Machine-learning estimates, not calculations

{"compound": "Ta2N (10-10) with a Bi2Ir2O7 (100) overlayer", "method": "ML-estimated r²SCAN+rVV10", "work of separation [J/m²]": 5.05}
{"compound": "Fddd TiGe2(111) on Fm-3m Fe3Al(100)", "method": "ML-estimated r²SCAN+rVV10", "work of separation [J/m²]": 3.39}
{"compound": "CuGaS2 (101) with a LiOH (001) overlayer", "method": "ML-estimated r²SCAN+rVV10", "work of separation [J/m²]": 0.2}
{"compound": "InBr (010) with a SrY2O4 (001) overlayer", "method": "ML-estimated r²SCAN+rVV10", "work of separation [J/m²]": 0.65}
{"compound": "Na (100) with a MnAl (001) overlayer", "method": "ML-estimated r²SCAN+rVV10", "work of separation [J/m²]": 1.23}
{"compound": "CdSnP2 (110) with a Re (10-10) overlayer", "method": "ML-estimated r²SCAN+rVV10", "remark": "this method failed a lab check: work of separation", "work of separation [J/m²]": 2.86}
{"compound": "Hf3Al3C5 (0001) with a ThNi2 (10-10) overlayer", "method": "ML-estimated r²SCAN+rVV10", "work of separation [J/m²]": 3.83}
{"compound": "Pa (110) with an YB12 (100) overlayer", "method": "ML-estimated r²SCAN+rVV10", "work of separation [J/m²]": 4.49}
{"compound": "Sr2Sn (001) with a Li2ZrF6 (10-10) overlayer", "method": "ML-estimated r²SCAN+rVV10", "work of separation [J/m²]": 0.34}
{"compound": "P-6m2 ZrTe(11-20) on Fd-3m Si(110)", "method": "ML-estimated r²SCAN+rVV10", "remark": "this method failed a lab check: work of separation", "work of separation [J/m²]": 1.79}
{"compound": "NiSi (011) with a TaN (10-10) [P-62m] overlayer", "method": "ML-estimated r²SCAN+rVV10", "work of separation [J/m²]": 3.92}
{"compound": "trigonal Si3N4 (10-10) with an Ir3Si4 (100) overlayer", "method": "ML-estimated r²SCAN+rVV10", "remark": "this method failed a lab check: work of separation", "work of separation [J/m²]": 2.88}
{"compound": "P63/mcm Sc5Si3(0001) on P63/mmc Mo2GaC(0001)", "method": "ML-estimated r²SCAN+rVV10", "work of separation [J/m²]": 4.27}
{"compound": "RbNdSe2 (10-14) with a Tb (0001) overlayer", "method": "ML-estimated r²SCAN+rVV10", "remark": "this method failed a lab check: work of separation", "work of separation [J/m²]": 1.21}
{"compound": "Cu3Sn (021) with a Fe (110) overlayer", "method": "ML-estimated r²SCAN+rVV10", "work of separation [J/m²]": 3.19}
{"compound": "CsBr (110) with a NaHF2 (11-20) overlayer", "method": "ML-estimated r²SCAN+rVV10", "work of separation [J/m²]": 0.39}